Predictions of a model fitted to DFT for possibly hypothetical materials

When H-terminated diamond(001) covered by Au₅Sn is calculated with ML-r²SCAN with HSE06 band edges (remark: this method failed a lab check), the ΦBn is 4.91 eV.
When ScGe on CdSe(000-1) is calculated with ML-r²SCAN with HSE06 band edges (remark: this method failed a lab check), the ΦBn is -0.08 eV.
We ran ML-r²SCAN with HSE06 band edges on 6H-SiC(0001) covered by ScB₂ (remark: this method failed a lab check) and found that its ΦBn is 1.03 eV.
We ran ML-r²SCAN with HSE06 band edges on Si(111) covered by ZrGa₂ (remark: this method failed a lab check) and found that its ΦBn is 0.31 eV.
When AlN(101̄0) covered by TiSi is calculated with ML-r²SCAN with HSE06 band edges (remark: this method failed a lab check), the ΦBn is 2.46 eV.
When AlGaN₂(0001) covered by ScIn₃ is calculated with ML-r²SCAN with HSE06 band edges (remark: this method failed a lab check), the ΦBn is 1.74 eV.
When Ni4B3 on ZnTe(001) is calculated with ML-r²SCAN with HSE06 band edges (remark: this method failed a lab check), the ΦBn is 1.23 eV.
We ran ML-r²SCAN with HSE06 band edges on 4H-SiC(0001̄) covered by AuCu₃ (remark: this method failed a lab check) and found that its ΦBn is 1.39 eV.